Machine-learning estimates, not calculations

tetragonal SnO, palladium hopping between interstitial positions, 2+ charge state / estimated HSE06 / migration barrier 0.94 eV
monoclinic HfO2 (space group P21/c), Be on Hf's site next to Si on Hf's site / ML-estimated HSE06 / complex binding energy for Be_Hf^+ + Si_Hf^0 -> (Be_Hf-Si_Hf)^+ (positive = bound) 1.32 eV
β-Ga2O3, vacant gallium site complexed with vanadium at an interstitial site / estimated HSE06 (remark: shallow levels aren't counted) / transition level ε(-/0) measured down from the CBM 1.48 eV
zinc-blende Si0.5Ge0.5 (space group F-43m), Va_Si-Li_i, chemically ordered alloy / estimated HSE06 / complex binding energy for neutral defects (positive = bound) 1.53 eV
wurtzite GaN, Cl_N-O_N / surrogate HSE06 / complex binding energy for neutral defects (positive = bound) 0.27 eV
ordered Hf0.5Zr0.5O2 (space group Pc), La_Zr-Sc_Hf, chemically ordered alloy / surrogate HSE06 / complex binding energy for neutral defects (positive = bound) 0.98 eV
wurtzite AlN, As_Al-C_N / ML-HSE06 / complex binding energy for As_Al^+ + C_N^- -> (As_Al-C_N)^0 (positive = bound) 1.79 eV
baddeleyite (ZrO2), B_Zr-Ca_Zr / ML-predicted HSE06 / complex binding energy for neutral defects (positive = bound) 1.45 eV
cassiterite (SnO2), Mo_Sn-Si_Sn / estimated HSE06 / complex binding energy for Fermi level in the middle of the gap (positive = bound) 0.36 eV
ZnGaInO4 (space group P2/m), Al_Zn-Fe_Zn, chemically ordered alloy / ML-HSE06 (remark: shallow levels aren't counted) / transition level ε(+/2+) measured from the VBM 1.78 eV
α-quartz SiO2, Na_Si-Be_i / estimated HSE06 / complex binding energy for Na_Si^3- + Be_i^0 -> (Na_Si-Be_i)^3- (positive = bound) 1.42 eV
zinc-blende BN, vacancy-mediated strontium diffusion on the boron sublattice, 4- charge state / surrogate r2SCAN / migration barrier 3.55 eV